Surrogate-model predictions for materials that may not exist (not calculations)

According to ML-hybrid DFT (HSE06), KGe₃PtP₂ (Pnma, orthorhombic) has an estimated band gap of 0.2 eV. According to ML-hybrid DFT (HSE06), NaCeTeS (R3m, rhombohedral) has an estimated band gap of 2.5 eV. At the ML-hybrid DFT (HSE06) level, RbLiZnPtO₄ (Cc, monoclinic) shows an estimated band gap of 2.7 eV. At the ML-hybrid DFT (HSE06) level, FrLiPbF₆ (P3̄1c, trigonal) shows an estimated band gap of 5.5 eV. According to ML-hybrid DFT (HSE06), CaSnN₂ (Cmmm, orthorhombic) has an estimated band gap of 1.8 eV. According to ML-hybrid DFT (HSE06), PuH₂I (R3̄m, rhombohedral) has an estimated band gap of 2.6 eV. According to ML-hybrid DFT (HSE06), Ba₄MgAl₈Zn₇N₁₆ (P1̄, triclinic) has an estimated band gap of 3.2 eV. According to ML-hybrid DFT (HSE06), Y₂MgSiO₆ (P6₃22, hexagonal) has an estimated band gap of 5.6 eV. According to ML-hybrid DFT (HSE06), Ra5Pt2O9(O2) (C2/c) has an estimated band gap of 0.5 eV. At the ML-hybrid DFT (HSE06) level, IrScO6 (P21/c) shows an estimated band gap of 1.4 eV. At the ML-hybrid DFT (HSE06) level, Ca₄Bi₃MnO₁₂ (Im3̄m, cubic) shows an estimated band gap of 0.0 eV. According to ML-hybrid DFT (HSE06), K2In2Ge4S3O9 (I-4m2) has an estimated band gap of 3.6 eV. At the ML-hybrid DFT (HSE06) level, Si2Ag2SnF14 (Pbcn) shows an estimated band gap of 4.6 eV. At the ML-hybrid DFT (HSE06) level, CsGaSb4 (Pnma) shows an estimated band gap of 0.7 eV. According to ML-hybrid DFT (HSE06), SiO(SeO₃) (P2₁, monoclinic) has an estimated band gap of 6.0 eV. According to ML-hybrid DFT (HSE06), MgGaCrS₄ (Imma, orthorhombic) has an estimated band gap of 2.2 eV. According to ML-hybrid DFT (HSE06), LiCdInTe₃ (C222₁, orthorhombic) has an estimated band gap of 2.0 eV. According to ML-hybrid DFT (HSE06), Tl₃La₂BiS₆ (C2/m, monoclinic) has an estimated band gap of 1.8 eV. At the ML-hybrid DFT (HSE06) level, Sr₂CdP₂ (Cmc2₁, orthorhombic) shows an estimated band gap of 1.7 eV. According to ML-hybrid DFT (HSE06), Cs8Ti2Tl14Hg7Cl42 (P-3) has an estimated band gap of 2.5 eV. At the ML-hybrid DFT (HSE06) level, RbInMoO₃ (P1̄, triclinic) shows an estimated band gap of 1.2 eV. According to ML-GW (G₀W₀@r2SCAN), ZnBi8Se10S3 (P21) has an estimated band gap of 1.3 eV. At the ML-hybrid DFT (HSE06) level, K5Rb3Np3Al2F26 (I222) shows an estimated band gap of 3.3 eV. According to ML-hybrid DFT (HSE06), BaAcGaTiO6 (F-43m) has an estimated band gap of 4.7 eV.